ML estimates for materials that may not exist (not calculations)

Task: estimate the ML-r2SCAN with HSE06 band edges result for a Zn_Ge center in triclinic Ge3Si13 (space group No. 1) (remark: further charges may be stable).
Answer: E(0/-) - E_VBM 0.14 eV

Task: estimate the ML-r2SCAN with HSE06 band edges result for a N_B center in monoclinic Na3BN2 (space group No. 14) (remark: further charges may be stable).
Answer: E(0/-) - E_VBM 2.98 eV

Q: What does ML-r2SCAN with HSE06 band edges give for a Co_Ga center in tetragonal AlGaAs2 (space group No. 115) (remark: further charges may be stable)?
A: The E(0/-) - E_VBM is 0.32 eV.

Task: estimate the ML-DFT-HSE06 result for a Mg_Sn center in triclinic HgSn2Cu4CdSe4S4 (space group No. 2) (remark: further charges may be stable).
Answer: E(0/-) - E_VBM 0.04 eV

Q: What does ML-DFT-HSE06 give for a S_F center in titanite-type AlCaSiO4F (remark: further charges may be stable)?
A: The E(0/-) - E_VBM is 2.86 eV.

Task: estimate the ML-r2SCAN with HSE06 band edges result for interstitial N in Ga5C3N (space group P63mc) (remark: further charges may be stable).
Answer: E(0/-) - E_VBM 0.61 eV

Task: estimate the ML-DFT-HSE06 result for a C_O center in cubic Al2ZnO4 (space group No. 227) (remark: further charges may be stable).
Answer: E(0/-) - E_VBM 3.37 eV

Q: What does ML-r2SCAN+rVV10 with HSE06 band edges give for N on S's site in Cd3TeS2 (space group Fdd2) (remark: further charges may be stable)?
A: The E(0/-) - E_VBM is 0.21 eV.

Q: What does ML-DFT-HSE06 give for a Vac_O center in monoclinic MgHfPbO5 (space group No. 15) (remark: further charges may be stable)?
A: The E(0/-) - E_VBM is 2.93 eV.

Q: What does ML-r2SCAN+rVV10 with HSE06 band edges give for N on Te's site in Cu2HgSiTe3Se (space group Cm) (remark: further charges may be stable)?
A: The E(0/-) - E_VBM is 0.00 eV.

Task: estimate the ML-DD-RSH-CAM result for a Li_i center in cubic VLi3S4 (space group No. 215) (remark: further charges may be stable).
Answer: E(0/-) - E_VBM 4.08 eV

Task: estimate the ML-r2SCAN with HSE06 band edges result for a La_Y center in monoclinic Y3LuO6 (space group No. 5) (remark: further charges may be stable).
Answer: E(0/-) - E_VBM 5.35 eV

Q: What does ML-DFT-HSE06 give for an Al_Sn center in orthorhombic SnPt31S32 (space group No. 44) (remark: further charges may be stable)?
A: The E(0/-) - E_VBM is 0.15 eV.

Q: What does ML-r2SCAN with HSE06 band edges give for an As_O center in monoclinic Ta2Ca2O7 (space group No. 12) (remark: further charges may be stable)?
A: The E(0/-) - E_VBM is 3.35 eV.

Q: What does ML-r2SCAN+rVV10 with HSE06 band edges give for Sb on Se's site in HfSe3 (space group P21/m) (remark: further charges may be stable)?
A: The E(0/-) - E_VBM is 0.69 eV.

Task: estimate the ML-DD-RSH-CAM result for a Li_Mg center in monoclinic Zn2MgTe3 (space group No. 9) (remark: further charges may be stable).
Answer: E(0/-) - E_VBM 0.15 eV